ML estimates for known or invented materials

compound	symmetry	case	functional	remark	result
Pt2Si(101)/rhombohedral Al2O3(0001) interface	-	-	ML-r²SCAN+rVV10 with HSE06 band edges	this method failed a lab check	Ec − EF at the interface 5.22 eV
Cu3Ga8W2	I-43d, no. 220	-	ML-DFT-PBEsol	-	intrinsic resistivity at 300 K 38.1 μΩ·cm
Co3CdMg	Pm-3m	-	ML-DFT (r2SCAN)	-	free-carrier plasma frequency 5.26 eV
P63/mmc C(0001) on Cmcm Ta3N5(110)	-	-	ML-r²SCAN+rVV10 with HSE06 band edges	this method failed a lab check	Ec − EF at the interface 0.74 eV
amorphous Se46Zn42Sn12 oxide	-	-	ML-r²SCAN+rVV10	a learned potential made the glass	density (d) 4.96 g/cc
AgGe2Na5S7	C2/c, no. 15	neutral Ag vacancy defect, Ag-rich	ML-DFT (r2SCAN)	-	defect formation energy 1.00 eV
tetragonal ZrO2(101)/cubic CdS(110) interface	-	-	ML-r²SCAN+rVV10 with HSE06 band edges	-	VBM of ZrO2 relative to CdS -1.73 eV
In6PtZn2	P2_1/c, no. 14	-	ML-DFT (r2SCAN)	-	estimated electronic band gap 0.00 eV
PdAs2(110)/InP(110) junction	-	-	ML-r²SCAN+rVV10	this method failed a lab check	interface separation energy 1.37 J/m²
Cd in Mo at 450 K	-	-	ML-DFT (r2SCAN)	-	intergranular segregation free energy -1.03 eV
CdCu2P8	P2_1, no. 4	at 300 K	ML-r²SCAN+rVV10	-	κ_lat without phonon-isotope scattering 1.38 W m-1 K-1
Mg	Fm-3m, no. 225	Y in dilute solid solution	ML-DFT (r2SCAN)	-	solution enthalpy referenced to the pure solute element 0.11 eV